Machine-learning estimates for materials that may not exist (not simulated directly)

KSnPS4 in P2_1/c, nitrogen at the sulfur position
functional: ML-r2SCAN with HSE06 band edges
remark: further charges may be stable
transition level above valence band (0/-1): 0.56 eV

Sr3Fe3Ge2TaO14 in P321, (11-20) surface
functional: ML-r²SCAN
surface energy: 1.02 J/m²